Estimated by a model fitted to DFT

[ML-estimated r2SCAN+rVV10] P6/mmm ScB2(10-11) on R-3m NiBr2(0001) (remark: this method failed a lab check: work of separation): work of separation = 0.5 J/m²
[ML-estimated r2SCAN+rVV10] P-3m1 MgBe2N2(10-11) on Fm-3m CaS(100): work of separation = 0.5 J/m²
[ML-estimated r2SCAN+rVV10] Sn(110) (I41/amd) on top of PdGe(101) (Pnma): work of separation = 1.8 J/m²
[ML-estimated r2SCAN+rVV10] CuAu(001) (P4/mmm) on top of CuScO2(10-10) (P63/mmc) (remark: this method failed a lab check: work of separation): work of separation = 1.5 J/m²
[ML-estimated r2SCAN+rVV10] Pr(0001) (P63/mmc) on top of Sc3InN(100) (Pm-3m): work of separation = 2 J/m²
[ML-estimated r2SCAN+rVV10] P4/mbm Nb3Si2(110) on P63/m Ti3Se4(10-10): work of separation = 2.9 J/m²
[ML-estimated r2SCAN+rVV10] Ti2O(10-10) (P-3m1) on top of SiO2(101) (P41212) (remark: this method failed a lab check: work of separation): work of separation = 3.4 J/m²
[ML-estimated r2SCAN+rVV10] Pd3S(001) (Cmcm) on top of NdGaO3(100) (Pnma) (remark: this method failed a lab check: work of separation): work of separation = 1.5 J/m²
[ML-estimated r2SCAN+rVV10] F-43m ScNiSb(110) on P21/m HfSe3(001): work of separation = 1.1 J/m²
[ML-estimated r2SCAN+rVV10] Ti2InN(10-10) (P63/mmc) on top of LaSb(100) (Fm-3m): work of separation = 1.1 J/m²
[ML-estimated r2SCAN+rVV10] B6As(01-12) (R-3m) on top of GaS(0001) (P63/mmc): work of separation = 1 J/m²
[ML-estimated r2SCAN+rVV10] ThN(111) (Fm-3m) on top of LaTe(100) (Fm-3m): work of separation = 1.4 J/m²